Surrogate-model predictions

At the ML-estimated HSE06 hybrid DFT level, the arsenic-platinum pair (As_Ge–Pt_Ge) in diamond-cubic germanium (Fd-3m, cubic) shows an association energy (isolated defects minus complex) for As_Ge (q = +1) + Pt_Ge (q = 0) → (As_Ge–Pt_Ge) (q = +1) of 0.41 eV.
At the ML-HSE06 hybrid DFT level, the fluorine-lithium pair (F_i–Li_i) in low quartz (silicon(IV) oxide) shows an association energy (isolated defects minus complex) for F_i (q = -1) + Li_i (q = -1) → (F_i–Li_i) (q = -2) of -0.19 eV.
At the ML-HSE06 hybrid DFT level, Te on C's site next to interstitial C in C (Fd-3m) shows an association energy (isolated defects minus complex) for neutral defects of 5.04 eV.
At the ML-HSE06 hybrid DFT level, the vacancy-oxygen pair (Va_Zn–O_i) in cubic zinc telluride shows an association energy (isolated defects minus complex) for Va_Zn (q = -1) + O_i (q = 0) → (Va_Zn–O_i) (q = -1) of 0.59 eV.
At the ML-predicted HSE06 hybrid DFT level, Zr on Ga's site next to interstitial Be in beta-Ga2O3 (C2/m) shows an association energy (isolated defects minus complex) for Zr_Ga (q = +1) + Be_i (q = +2) → (Zr_Ga–Be_i) (q = +3) of -0.77 eV.
At the estimated HSE06 hybrid DFT level, the platinum-tantalum pair (Pt_Si–Ta_Ge) in zinc blende Si0.5Ge0.5 (F-43m, cubic) (modeled as an ordered alloy) shows an association energy (isolated defects minus complex) for Pt_Si (q = 0) + Ta_Ge (q = +1) → (Pt_Si–Ta_Ge) (q = +1) of 0.55 eV.
According to ML-estimated HSE06 hybrid DFT, the lanthanum-sodium pair (La_Mg–Na_i) in cubic magnesium monoxide (MgO) (Fm-3m, cubic) has an association energy (isolated defects minus complex) for La_Mg (q = +1) + Na_i (q = +1) → (La_Mg–Na_i) (q = +2) of -0.42 eV.
According to ML-HSE06 hybrid DFT, the lithium-lithium pair (Li_i–Li_i) in diamond cubic elemental silicon has an association energy (isolated defects minus complex) for EF at midgap of -0.39 eV.
According to surrogate HSE06 hybrid DFT, the hafnium-fluorine pair (Hf_Ga–F_i) in monoclinic indium gallium zinc oxide (InGaZnO4) (P2/m, monoclinic) (modeled as an ordered alloy) has an association energy (isolated defects minus complex) for neutral defects of 2.86 eV.
At the surrogate HSE06 hybrid DFT level, the phosphorus-sodium pair (P_B–Na_i) in cubic boron nitride (BN) (F-43m, cubic) shows an association energy (isolated defects minus complex) for EF at the VBM of -1.54 eV.
According to ML-estimated HSE06 hybrid DFT, the boron-nitrogen pair (B_Zr–N_O) in monoclinic ordered Hf0.5Zr0.5O2 (Pc, monoclinic) (modeled as an ordered alloy) has an association energy (isolated defects minus complex) for B_Zr (q = -3) + N_O (q = -1) → (B_Zr–N_O) (q = -4) of -0.33 eV.
According to ML-estimated HSE06 hybrid DFT, As on Ge's site next to interstitial Mn in rutile GeO2 (P42/mnm) has an association energy (isolated defects minus complex) for As_Ge (q = +1) + Mn_i (q = +1) → (As_Ge–Mn_i) (q = +2) of -0.01 eV.
According to surrogate HSE06 hybrid DFT, the gallium-nitrogen pair (Ga_Al–N_i) in sapphire (aluminum(III) oxide) has an association energy (isolated defects minus complex) for Ga_Al (q = 0) + N_i (q = +1) → (Ga_Al–N_i) (q = +1) of 0.15 eV.
At the surrogate HSE06 hybrid DFT level, the silver-iron pair (Ag_Hf–Fe_i) in monoclinic hafnium(IV) oxide (P21/c, monoclinic) shows an association energy (isolated defects minus complex) for EF at the CBM of 0.25 eV.
According to ML-predicted HSE06 hybrid DFT, Y on Be's site next to Zr on Be's site in wurtzite BeO (P63mc) has an association energy (isolated defects minus complex) for EF at the CBM of 1.46 eV.
According to estimated HSE06 hybrid DFT, the lutetium-fluorine pair (Lu_Ti–F_i) in tetragonal strontium titanium trioxide has an association energy (isolated defects minus complex) for Fermi level at the host's own trapped hole's level of 0.35 eV.
At the ML-estimated HSE06 hybrid DFT level, the arsenic-lithium pair (As_S–Li_i) in molybdenite (moly disulfide) (P63/mmc, hexagonal) shows an association energy (isolated defects minus complex) for EF at the VBM of 0.2 eV.
At the estimated HSE06 hybrid DFT level, the gallium-chlorine pair (Ga_Si–Cl_i) in tetragonal hafnium(IV) silicate (HfSiO4) (I41/amd, tetragonal) shows an association energy (isolated defects minus complex) for neutral defects of 3.52 eV.
According to ML-predicted HSE06 hybrid DFT, the copper-zirconium pair (Cu_Ga–Zr_Ga) in wurtzite gallium mononitride has an association energy (isolated defects minus complex) for EF at the CBM of 1.09 eV.
At the estimated HSE06 hybrid DFT level, Al on Zr's site next to Ga on O's site in monoclinic ZrO2 (P21/c) shows an association energy (isolated defects minus complex) for Al_Zr (q = -1) + Ga_O (q = -1) → (Al_Zr–Ga_O) (q = -2) of 0.92 eV.
According to ML-estimated HSE06 hybrid DFT, the cobalt-vacancy pair (Co_Si–Va_C) in 4H-carborundum has an association energy (isolated defects minus complex) for neutral defects of 3.6 eV.
According to ML-predicted HSE06 hybrid DFT, the nitrogen-nitrogen pair (N_O–N_i) in rutile titanium(IV) oxide (P42/mnm, tetragonal) has an association energy (isolated defects minus complex) for N_O (q = +3) + N_i (q = +1) → (N_O–N_i) (q = +4) of 1.6 eV.
At the estimated HSE06 hybrid DFT level, Ga on Sn's site next to interstitial Na in alpha-SnO (P4/nmm) shows an association energy (isolated defects minus complex) for Ga_Sn (q = -1) + Na_i (q = +1) → (Ga_Sn–Na_i) (q = 0) of 0.42 eV.
According to estimated HSE06 hybrid DFT, the boron-phosphorus pair (B_Al–P_N) in wurtzite aluminium nitride has an association energy (isolated defects minus complex) for B_Al (q = 0) + P_N (q = +1) → (B_Al–P_N) (q = +1) of 1.32 eV.